rhombohedral Sn$_4$Al$_2$Si$_2$O$_{11}$(01$\bar{1}$2) surface (space group R$\bar{3}$c) | ML-r²SCAN | surface energy σ: 0.72 J m⁻²
amorphous AlLaHfO$_x$ (Al:La:Hf = 56:34:10) | ML-r2SCAN+rVV10 (remark: a learned potential made the glass) | ΔE$_f$: -3.49 eV per atom
rhombohedral La$_3$YO$_6$ (space group R$\bar{3}$), palladium at an interstitial site (Pd$_{\mathrm{i}}$) | an ML model of the study of a defect (r2SCAN, against HSE06's band edges) (remark: further charges may be stable) | mid-gap defect formation energy in the most favourable chemical-potential limit: 2.73 eV
BeCu on AlAs(001) | ML-r2SCAN with HSE06 band edges (remark: this method failed a lab check) | E$_c$ − E$_F$ at the interface: 0.90 eV
monoclinic NaGa$_2$I$_3$(101) surface (space group P2$_1$/m) | ML-r2SCAN+rVV10 | surface energy σ: 0.21 J m⁻²
tetragonal Pd$_2$AuZn$_9$ (space group P4/mmm) | ML-r2SCAN, quasi-harmonic to first order | average linear CTE at 300 K (r2SCAN): 19.0 10⁻⁶/K
orthorhombic SiTeO$_5$ (space group Fddd) | ML-r2SCAN+rVV10 | conduction-band effective mass: 0.55 m_0
tetragonal Ba$_{24}$Zr$_2$WNbO$_{32}$ (space group P4/mmm) | ML-r²SCAN | modulus of elasticity in shear: 40.3 GPa
triclinic HZO(001) [baddeleyite (001)]/copper aluminum disulfide (101) heterojunction | ML-r2SCAN+rVV10 with HSE06 band edges | valence band lineup (HfZrO$_4$ measured from CuAlS$_2$): -2.89 eV
Cu$_2$HgSiS$_4$(010)/tungsten diselenide (0001) heterojunction | ML-r2SCAN+rVV10 with HSE06 band edges | valence band lineup (Cu$_2$HgSiS$_4$ measured from WSe$_2$): -0.78 eV
amorphous Si95Mg5 oxynitride with 20% N | ML-r²SCAN (remark: a learned potential made the glass) | dielectric constant κ (static): 4.93
BiMgVO5 (space group P21/c), C on O's site | ML-DD-RSH-CAM (remark: further charges may be stable) | (0/-1) CTL above the VBM: 3.74 eV
Mn4Si3 (space group P2/m), (001) surface | ML-r²SCAN | surface energy σ: 1.68 J m⁻²
monoclinic Li$_8$TaMn$_2$MoO$_{12}$ (space group C2) | ML-HSE | estimated energy gap: 1.96 eV
tetragonal MnGaNbO$_6$ (space group P4$_2$nm) | ML-r2SCAN+U | hole mass: 1.92 m_0
monoclinic Cu$_2$MgP$_2$Se$_6$ (space group C2/c) | ML-HSE | electronic dielectric constant: 6.90
orthorhombic LiInSnP$_2$S(110) surface (space group Pca2$_1$) | ML-r2SCAN+rVV10 | valence band maximum below the vacuum level: 5.60 eV
monoclinic Sc$_3$CoBi (space group P2$_1$/m) | ML-r2SCAN+rVV10 | bulk modulus B$_0$: 71 GPa
bilayer of ZnTiSe$_3$ | ML-r2SCAN+rVV10 (remark: this method failed a lab check) | energy per unit area required to separate the layers: 0.320 J m⁻²
cubic Mg$_3$HgS$_4$ (space group P$\bar{4}$3m), sulfur on the mercury site (SHg) | ML-r2SCAN with HSE06 band edges (remark: further charges may be stable) | (+1/0) CTL above the VBM: 1.00 eV
amorphous Si-Nb-O-N (cation ratio Si:Nb = 78:22, N/(N+O) = 0.45) | ML-r2SCAN+rVV10 (remark: a learned potential made the glass) | Young modulus: 134 GPa
Al0.9375Ga0.0625P/GaAs0.5P0.25Sb0.25 on GaAs(001) | ML-HSE06 + SOC (remark: this method failed a lab check) | conduction band lineup (GaAs$_{0.5}$P$_{0.25}$Sb$_{0.25}$ measured from Al$_{0.9375}$Ga$_{0.0625}$P): 0.49 eV
NaCaMnTiSi2O8F (space group P21/c) | ML-HSE | electronic dielectric constant: 3.15
triclinic Na$_3$LiMg$_4$Te$_6$ (space group P$\bar{1}$) | ML-r2SCAN+rVV10 | static k value: 10.5
strontium sulfide (100)/trigonal lanthanum oxide (0001) heterojunction | ML-r2SCAN+rVV10 with HSE06 band edges | valence band lineup (SrS measured from La$_2$O$_3$): 0.98 eV
Ba5SiO4Cl6 (space group P-1) | ML-r²SCAN (remark: without LO-TO splitting) | top zone-centre optical mode: 920 cm-1
amorphous C76Si24 at 2.815 g/cm³ | ML-r²SCAN (remark: a learned potential made the glass) | dielectric constant κ (static): 15.6
triclinic Si$_5$MoH$_{14}$IrO$_9$ (space group P$\bar{1}$) | ML-r2SCAN+rVV10 | estimated energy gap: 1.77 eV
gallium(II) sulfide (0001)/arsenic telluride (001) heterojunction | ML-r2SCAN+rVV10 with HSE06 band edges | valence band lineup (GaS measured from As$_2$Te$_3$): -1.26 eV
interface between largely disordered Zr$_3$Ni and a-Al$_2$O$_3$ | ML-r²SCAN (remark: a learned potential made the glass; this method failed a lab check) | effective work function of the metal on the dielectric: 3.60 eV
CaPb3 on AlAs(110) | ML-r²SCAN | interfacial energy: 0.28 J m⁻²
Sr3SnSeS3 (space group P-1), (01-1) surface, from the bulk band edges | ML-HSE | valence band maximum below the vacuum level: 4.23 eV